Source of all values: a machine-learned model estimating the named method's output, not calculations or measurements. Some random noise has been added.

Evaluating the interfacial segregation energy (energy at the preferred interface site, taking the semiconductor interior as zero) for an extra Al atom between lattice sites at the boundary between Ge(001) and a film of amorphous HfO2 (remark: an idealized interface; a learned potential made the glass) with estimated r2SCAN gives about -5.77 eV.
For reference, the estimated r2SCAN interfacial dopant segregation energy for the W5Si3/Si(111) interface with the Pt_i defect (remark: an idealized interface) is -2.0 eV.
Our estimated r2SCAN estimate of the solute segregation energy (energy with the dopant at its preferred interface site less that with it in the semiconductor) for C at a site normally held by Si located at the Si(111)/Er5Si3 (Mn5Si3 type) boundary (remark: an idealized interface) is about -0.6 eV.
We consider one Al atom in an interstitial position at the junction of amorphous Zr0.9Al0.1O1.95 and Si(001) (remark: an idealized interface; a learned potential made the glass), for which the estimated r2SCAN interface segregation energy (lowest-energy interface site minus semiconductor bulk site) is -1.9 eV.
In estimated r2SCAN, the best-site segregation energy (interface minus semiconductor interior) associated with Al occupying one Si site at the plane of contact between ReSi and Si(111) (remark: an idealized interface) is -1.2 eV.
Note that the estimated r2SCAN interface segregation energy (referenced to the dopant inside the semiconductor, negative if the best interface site attracts it) for Bi substituting for Ge at the interface of Ge(110) with an overlayer of ZrZn (remark: an idealized interface) is -1.5 eV.
